Formula, Symmetry, Theory, Remark, Result
Cu2WO4, Pbcn, ML-r²SCAN+U, -, static dielectric constant 13.8
"In₀.₅₆₂₅Ga₀.₄₃₇₅As₀.₇₅Sb₀.₂₅–ZnCdSe (Zn fraction 0.5) heterointerface, strained to InP (001)", -, ML-HSE06+SOC, this method failed a lab check, conduction band step from In₀.₅₆₂₅Ga₀.₄₃₇₅As₀.₇₅Sb₀.₂₅ to Zn₀.₅Cd₀.₅Se 0.19 eV